Surrogate-model predictions

Calculations on a Ca_Hf-Ni_i pair in monoclinic hafnia with estimated HSE06 yield a binding energy of the complex for (Ca_Hf-Ni_i)^{×} from Ca_Hf′′ + Ni_i^{••} (> 0 is attractive) of 1.49 eV.

With ML-HSE06, we obtain for a Si_Sc-Be_i pair in cubic scandia in Ia-3, No. 206 a binding energy of the complex for n-type limit, E_F = E_c (> 0 is attractive) of 1.47 eV.

With ML-HSE06, we obtain for a S_O-C_i pair in alpha-aluminum oxide in R-3c, No. 167 a binding energy of the complex for E_F = E_v + E_g/2 (> 0 is attractive) of 0.66 eV.

With estimated HSE06, we obtain for a Ga_Si-H_i pair in low quartz (silicon dioxide) a binding energy of the complex for (Ga_Si-H_i)^{×} from Ga_Si′ + H_i^{•} (> 0 is attractive) of 1.81 eV.

Calculations on a Hf_Al-Li_i pair in wurtzite aluminum nitride with estimated HSE06 yield a binding energy of the complex for (Hf_Al-Li_i)^{×} from Hf_Al′ + Li_i^{•} (> 0 is attractive) of 1.34 eV.

Calculations on a Hf_Ga-Sn_Ga pair in wurtzite gallium(III) nitride with ML-predicted HSE06 yield a binding energy of the complex for (Hf_Ga-Sn_Ga)^{•} from Hf_Ga^{•} + Sn_Ga^{•} + e⁻ (> 0 is attractive) of -0.33 eV.

With surrogate HSE06, we obtain for a Na_Zr-Co_i pair in monoclinic zirconium dioxide in P2_1/c, No. 14 a binding energy of the complex for (Na_Zr-Co_i)^{••} from Na_Zr′ + Co_i^{•••} (> 0 is attractive) of 1.46 eV.

Calculations on a P_C-Fe_i pair in 4H-silicon carbide with ML-HSE06 yield a binding energy of the complex for (P_C-Fe_i)^{••} from P_C^{•} + Fe_i^{•} (> 0 is attractive) of -0.51 eV.

With ML-predicted HSE06, we obtain for a H_i-N_i pair in diamond (carbon) a binding energy of the complex for (H_i-N_i)^{•} from H_i^{•} + N_i^{×} (> 0 is attractive) of 2.8 eV.

With surrogate HSE06, we obtain for Zr on Sr's site next to a vacancy of Ti in tetragonal SrTiO3 in I4/mcm a binding energy of the complex for (Zr_Sr-V_Ti)^{••} from Zr_Sr^{••} + V_Ti^{×} (> 0 is attractive) of 0.25 eV.

With surrogate HSE06, we obtain for a Hf_In-Na_In pair in bixbyite indium(III) oxide in Ia-3, No. 206 a binding energy of the complex for (Hf_In-Na_In)^{×} from Hf_In^{•} + Na_In′ (> 0 is attractive) of 0.69 eV.

Calculations on a V_Si-Cu_i pair in diamond cubic silicon with ML-predicted HSE06 yield a binding energy of the complex for E_F = E_v + E_g/2 (> 0 is attractive) of 1.55 eV.

Calculations on a Ge_In-Mg_Ga pair in IGZO (InGaZnO4) in P2/m, No. 10 (ordered alloy) with surrogate HSE06 yield a binding energy of the complex for (Ge_In-Mg_Ga)^{×} from Ge_In^{•} + Mg_Ga′ (> 0 is attractive) of 0.39 eV.

Calculations on Cu on Zn's site next to F on S's site in zinc-blende ZnS in F-43m with surrogate HSE06 yield a binding energy of the complex for (Cu_Zn-F_S)^{×} from Cu_Zn′ + F_S^{•} (> 0 is attractive) of 0.97 eV.

With ML-estimated HSE06, we obtain for an In_Ga-Y_Ga pair in ZB gallium(III) arsenide a binding energy of the complex for p-type limit, E_F = E_v (> 0 is attractive) of -0.03 eV.

Calculations on a Ge_Ga-Ga_i pair in beta-gallium(III) oxide in C2/m, No. 12 with ML-predicted HSE06 yield a binding energy of the complex for (Ge_Ga-Ga_i)^{••} from Ge_Ga^{•} + Ga_i^{•} (> 0 is attractive) of -0.15 eV.

With estimated HSE06, we obtain for Na on Si's site next to Nb on Si's site in HfSiO4 in I41/amd a binding energy of the complex for (Na_Si-Nb_Si)^{••} from Na_Si^{•} + Nb_Si^{•} (> 0 is attractive) of 0.23 eV.

Calculations on a Be_Zr-F_O pair in HZO (HfZrO4) in Pc, No. 7 (ordered alloy) with ML-estimated HSE06 yield a binding energy of the complex for (Be_Zr-F_O)^{•} from Be_Zr^{×} + F_O^{•} (> 0 is attractive) of 0.71 eV.

With estimated HSE06, we obtain for a B_Si-S_O pair in disilicon dinitride oxide (Si2N2O) in Cmc2_1, No. 36 a binding energy of the complex for neutral pair from neutral constituents (> 0 is attractive) of 1.95 eV.

With surrogate HSE06, we obtain for W on Mo's site next to interstitial Cu in 2H-MoS2 in P63/mmc a binding energy of the complex for (W_Mo-Cu_i)′ from W_Mo^{×} + Cu_i′ (> 0 is attractive) of -0.02 eV.

Calculations on Br on O's site next to a vacancy of Zn in wurtzite ZnO in P63mc with estimated HSE06 yield a binding energy of the complex for n-type limit, E_F = E_c (> 0 is attractive) of 2.22 eV.

With ML-estimated HSE06, we obtain for Mn on Y's site next to a vacancy of O in cubic Y2O3 in Ia-3 a binding energy of the complex for neutral pair from neutral constituents (> 0 is attractive) of 2.65 eV.

Calculations on an I_N-V_Si pair in beta-silicon nitride in P6_3/m, No. 176 with surrogate HSE06 yield a binding energy of the complex for (I_N-V_Si)′′′′ from I_N^{×} + V_Si′′′′ (> 0 is attractive) of 3.45 eV.